Surrogate-model predictions

{"compound": "tetragonal Hf3Ge2(110)/hexagonal Tm(10-11) junction", "method": "surrogate r²SCAN+rVV10", "ideal work of separation [J/m^2]": 3.26}
{"compound": "tetragonal RbN3(001)/cubic LiAlGe(110) junction", "method": "surrogate r²SCAN+rVV10", "ideal work of separation [J/m^2]": 0.76}
{"compound": "Fm-3m LaTe(100) on I4/mcm Zr2Ni(211)", "method": "surrogate r²SCAN+rVV10", "ideal work of separation [J/m^2]": 1.78}
{"compound": "Pnma NiSi(001) on Fm-3m HfN(100)", "method": "surrogate r²SCAN+rVV10", "ideal work of separation [J/m^2]": 2.54}
{"compound": "cubic Nb3Al2C(100)/hexagonal Lu(10-10) junction", "method": "surrogate r²SCAN+rVV10", "ideal work of separation [J/m^2]": 3.51}
{"compound": "cubic Cr3Si(110)/cubic RbCl(100) junction", "method": "surrogate r²SCAN+rVV10", "remark": "this method failed a lab check: work of separation", "ideal work of separation [J/m^2]": 0.58}
{"compound": "cubic AuZn(100)/cubic DyH2(111) junction", "method": "surrogate r²SCAN+rVV10", "ideal work of separation [J/m^2]": 2.29}
{"compound": "tetragonal TiAlN2(110) [rock salt (100)]/TaN(11-20) [P-62m] junction", "method": "surrogate r²SCAN+rVV10", "ideal work of separation [J/m^2]": 3.43}
{"compound": "cubic LaTe(100)/monoclinic Al2O3(100) junction", "method": "surrogate r²SCAN+rVV10", "remark": "this method failed a lab check: work of separation", "ideal work of separation [J/m^2]": 0.43}
{"compound": "tetragonal ThOS(001)/cubic TlCl(100) junction", "method": "surrogate r²SCAN+rVV10", "ideal work of separation [J/m^2]": 0.26}
{"compound": "orthorhombic Nb2B3(111)/rhombohedral Bi(0001) junction", "method": "surrogate r²SCAN+rVV10", "ideal work of separation [J/m^2]": 1.4}
{"compound": "P-3m1 SiTe2(10-10) on I4/mmm NbPd3(001)", "method": "surrogate r²SCAN+rVV10", "ideal work of separation [J/m^2]": 2.58}